Crystal; Symmetry; Method; Total infrared intensity [km/mol]
Ba3SrCo2Ag2O8; Pmn21; ML-r2SCAN meta-GGA; 10012
NiRuCl₆; No. 148; ML-r2SCAN+U and HSE06; 1417
Y₄TiGe₂O₉F₆; No. 63; ML-r2SCAN meta-GGA; 15324
Ga₂ZrF₆; No. 164; ML-r2SCAN+rVV10 and r2SCAN; 4226
Ba₈Sr₄Te₉S₃; No. 13; ML-r2SCAN+rVV10 and r2SCAN; 4031
Co₂TiO₄; No. 227; ML-r2SCAN+U and HSE06; 5901
Na₃Nb₃O₆(BO₃)₂; No. 157; ML-r2SCAN meta-GGA; 31402
CaH9C6N3O5; Amm2; ML-r2SCAN meta-GGA; 12682